a-Cu23Te77 / ML-r²SCAN+rVV10 (remark: a learned potential made the glass) / modulus of elasticity 24.5 GPa
amorphous 60.8TiO2–26.6Nb2O5–12.7SiO2 (mol%) / ML-r²SCAN+rVV10 (remark: a learned potential made the glass) / modulus of elasticity 88 GPa
amorphous 35Al2O3–57.1MgO–7.9P2O5 (mol%) / ML-r²SCAN+rVV10 (remark: a learned potential made the glass) / modulus of elasticity 122 GPa
amorphous Zn34Ag33Ga33 oxide / ML-r²SCAN+rVV10 (remark: a learned potential made the glass) / modulus of elasticity 78 GPa
a-Al0.64Si0.36O1.44N0.16 / ML-r²SCAN+rVV10 (remark: a learned potential made the glass) / modulus of elasticity 132 GPa
a-Ge7Te78S15 / ML-r²SCAN+rVV10 (remark: a learned potential made the glass) / modulus of elasticity 18.7 GPa
a-Sn33H32C20N15 (ρ = 1.874 g/cm³) / ML-r²SCAN+rVV10 (remark: a learned potential made the glass) / modulus of elasticity 51.1 GPa
a-Al0.45B0.29W0.26O1.351N0.359 / ML-r²SCAN+rVV10 (remark: a learned potential made the glass) / modulus of elasticity 98 GPa